Estimated by a model fitted to DFT

compound; space group; case; theory; remark; result
m-HfO2; -; Ba dopant on a Hf site neighboring a Sr dopant on a Hf site; ML-HSE06; shallow levels aren't counted; (2-/4-) charge transition level below the CBM 3.42 eV
wurtzite ZnO; -; As dopant on an O site neighboring a Sb dopant on a Zn site; ML-HSE06; shallow levels aren't counted; (+/0) charge transition level below the CBM 0.33 eV
alpha-quartz SiO2; -; H interstitial neighboring a K interstitial; ML-predicted HSE06; shallow levels aren't counted; (2+/0) charge transition level below the CBM 4.07 eV
corundum (Al2O3); -; Cu dopant on an Al site neighboring a Si dopant on an Al site; ML-predicted HSE06; shallow levels aren't counted; (2+/+) charge transition level below the CBM 7.86 eV
4H-SiC; -; Ca dopant on a C site neighboring a N dopant on a C site; ML-predicted HSE06; shallow levels aren't counted; (2+/+) charge transition level below the CBM 2.51 eV
sinoite (Si2N2O); -; Al dopant on a Si site neighboring a Ga dopant on an O site; ML-predicted HSE06; shallow levels aren't counted; (2+/+) charge transition level below the CBM 4.97 eV
rutile GeO2; P42/mnm; Ge on O's site next to Mo on Ge's site; surrogate HSE06; shallow levels aren't counted; (-/2-) charge transition level below the CBM 0.02 eV
diamond cubic Si; -; Cl interstitial neighboring a F interstitial; surrogate HSE06; shallow levels aren't counted; (2+/0) charge transition level below the CBM 0.92 eV
rhombohedral LaAlO3; -; Mg dopant on an Al site neighboring a W dopant on an Al site; ML-estimated HSE06; shallow levels aren't counted; (-/2-) charge transition level below the CBM 0.15 eV
bixbyite In2O3; Ia-3; Se dopant on an O site neighboring a Sn dopant on an In site; ML-predicted HSE06; shallow levels aren't counted; (7+/5+) charge transition level below the CBM 2.31 eV
zinc-blende CdTe; -; Nb dopant on a Cd site neighboring a K interstitial; ML-predicted HSE06; shallow levels aren't counted; (2+/+) charge transition level below the CBM 0.45 eV
zinc-blende GaP; -; Hf dopant on a Ga site neighboring a Co interstitial; surrogate HSE06; shallow levels aren't counted; (+/0) charge transition level below the CBM 0.52 eV
monoclinic ZrO2; -; Re dopant on a Zr site neighboring a Mn interstitial; estimated HSE06; shallow levels aren't counted; (2-/3-) charge transition level below the CBM 0.22 eV
rutile (TiO2); -; F dopant on an O site neighboring a S dopant on an O site; ML-estimated HSE06; shallow levels aren't counted; (3+/+) charge transition level below the CBM 1.88 eV
cubic BAs; F-43m; Nb dopant on a B site neighboring a Cu interstitial; estimated HSE06; shallow levels aren't counted; (3+/2+) charge transition level below the CBM 1.82 eV
zinc-blende InP; -; Hf dopant on an In site neighboring a Na dopant on an In site; ML-HSE06; shallow levels aren't counted; (0/-) charge transition level below the CBM 1.23 eV